Estimated by a model fitted to DFT

Task: estimate the ML-HSE06 result for the (La_Ga–Mn_Ga) defect complex in monoclinic Ga2O3.
Answer: binding energy (positive if they attract) (La_Ga(0) + Mn_Ga(+1) → La_Ga–Mn_Ga(+1)) 0.19 eV

Task: estimate the ML-predicted HSE06 result for the (Ti_Al–Cu_i) defect complex in θ-Al2O3 in No. 12.
Answer: binding energy (positive if they attract) (Fermi level at the conduction band's bottom) 0.34 eV

Task: estimate the ML-predicted HSE06 result for Re on Hf's site next to Si on O's site in monoclinic HfO2 in P21/c (remark: shallow levels aren't counted).
Answer: transition level below conduction band (+5/+3) 3.52 eV

Task: estimate the estimated r²SCAN result for F migration by the interstitial mechanism in TiO2 in I41/amd (anatase, charge +1).
Answer: migration barrier 1.55 eV

Q: What does estimated HSE06 give for C on N's site next to Ga on N's site in BN in F-43m (remark: shallow levels aren't counted)?
A: The transition level above valence band (+2/+1) is 0.72 eV.

Q: What does surrogate HSE06 give for the (Ga_O–Fe_i) defect complex in monoclinic HfZrO4 in No. 7 (ordered alloy) (remark: shallow levels aren't counted)?
A: The transition level above valence band (+5/+4) is 2.25 eV.

Q: What does surrogate r²SCAN give for migration of the N_P–Va_P pair in GaP (q = +1)?
A: The migration barrier is 2.74 eV.

Task: estimate the ML-HSE06 result for the (Be_Ge–Sb_Ge) defect complex in Ge.
Answer: binding energy (positive if they attract) (Be_Ge(-2) + Sb_Ge(+1) → Be_Ge–Sb_Ge(-1)) 0.76 eV

Q: What does ML-predicted r²SCAN give for diffusion of interstitial Ba in cubic BAs in No. 216 (zinc-blende, q = +2)?
A: The migration barrier is 1.78 eV.

Q: What does estimated HSE06 give for the (In_Zr–La_Zr) defect complex in monoclinic ZrO2?
A: The binding energy (positive if they attract) (In_Zr(+1) + La_Zr(0) → In_Zr–La_Zr(+1)) is 1.27 eV.

Task: estimate the ML-r²SCAN result for migration of the W_Si–Va_Si pair in cubic SiC in No. 216 (3C, q = -2).
Answer: migration barrier 4.24 eV

Q: What does ML-predicted HSE06 give for the (Be_Si–P_O) defect complex in alpha-quartz SiO2?
A: The binding energy (positive if they attract) (between neutral defects) is 5.3 eV.

Task: estimate the ML-HSE06 result for the (Si_Ca–Ti_Ca) defect complex in cubic CaF2.
Answer: binding energy (positive if they attract) (between neutral defects) 1.03 eV

Q: What does ML-predicted HSE06 give for the (Y_In–Ni_i) defect complex in bixbyite In2O3 in No. 206 (remark: shallow levels aren't counted)?
A: The transition level above valence band (+2/+1) is 2.09 eV.

Q: What does ML-estimated HSE06 give for the (Ca_Y–Ti_Y) defect complex in cubic Y2O3?
A: The binding energy (positive if they attract) (Ca_Y(-1) + Ti_Y(+1) → Ca_Y–Ti_Y(0)) is 0.45 eV.

Task: estimate the ML-HSE06 result for diffusion of interstitial P in GaN (q = +5).
Answer: migration barrier 2.53 eV

Task: estimate the ML-estimated HSE06 result for the (Cl_O–I_O) defect complex in rutile SnO2 in No. 136.
Answer: binding energy (positive if they attract) (Cl_O(+1) + I_O(+3) → Cl_O–I_O(+4)) -0.54 eV

Q: What does ML-predicted HSE06 give for the (F_As–P_Al) defect complex in AlAs (remark: shallow levels aren't counted)?
A: The transition level above valence band (0/-1) is 1.99 eV.

Q: What does ML-estimated HSE06 give for the (Ga_As–Sc_Ga) defect complex in GaAs?
A: The binding energy (positive if they attract) (Ga_As(-1) + Sc_Ga(0) → Ga_As–Sc_Ga(-1)) is 0.18 eV.

Q: What does surrogate HSE06 give for diffusion of interstitial S in tetragonal GeO2 in No. 136 (rutile, q = +2)?
A: The migration barrier is 1.41 eV.

Q: What does estimated HSE06 give for the (Ag_Si–N_Si) defect complex in Si (remark: shallow levels aren't counted)?
A: The transition level above valence band (0/-1) is 0.68 eV.

Task: estimate the ML-HSE06 result for the (Ge_In–Va_Ga) defect complex in monoclinic InGaZnO4 in No. 10 (ordered alloy) (remark: shallow levels aren't counted).
Answer: transition level above valence band (+3/+2) 0.09 eV

Task: estimate the ML-estimated HSE06 result for diffusion of interstitial Be in ZnSe (q = +2).
Answer: migration barrier 0.73 eV

Q: What does estimated HSE06 give for the (Ni_W–S_W) defect complex in 2H-WS2 in No. 194?
A: The binding energy (positive if they attract) (Ni_W(0) + S_W(0) → Ni_W–S_W(0)) is 0.33 eV.

Task: estimate the ML-HSE06 result for the (As_Be–Sc_Be) defect complex in wurtzite BeO (remark: shallow levels aren't counted).
Answer: transition level above valence band (+3/+2) 1.77 eV

Task: estimate the estimated HSE06 result for C on O's site next to interstitial Zn in wurtzite ZnO in P63mc.
Answer: binding energy (positive if they attract) (C_O(-1) + Zn_i(+2) → C_O–Zn_i(+1)) 2.03 eV

Task: estimate the ML-estimated HSE06 result for Be on La's site next to interstitial Cl in hexagonal La2O3 in P-3m1.
Answer: binding energy (positive if they attract) (between neutral defects) 2.5 eV

Task: estimate the ML-predicted HSE06 result for the (Be_Mo–Va_Mo) defect complex in 2H-MoS2.
Answer: binding energy (positive if they attract) (Be_Mo(0) + v_Mo(0) → Be_Mo–v_Mo(0)) 1.84 eV

Task: estimate the ML-predicted HSE06 result for the (Sc_Ga–Va_In) defect complex in CuAu-I ordered InGaAs2 in No. 115 (ordered alloy) (remark: shallow levels aren't counted).
Answer: transition level above valence band (-1/-2) 0.49 eV

Task: estimate the ML-estimated HSE06 result for the (S_N–Va_O) defect complex in sinoite (Si2N2O) (remark: shallow levels aren't counted).
Answer: transition level below conduction band (-1/-2) 0.27 eV

Q: What does surrogate HSE06 give for the (Sb_Si–H_i) defect complex in β-Si3N4 (remark: shallow levels aren't counted)?
A: The transition level above valence band (-2/-4) is 5.75 eV.

Task: estimate the ML-predicted HSE06 result for Sc on Zn's site next to a vacancy of Zn in zinc-blende ZnS in F-43m.
Answer: binding energy (positive if they attract) (Sc_Zn(+1) + v_Zn(-2) → Sc_Zn–v_Zn(-1)) 1.08 eV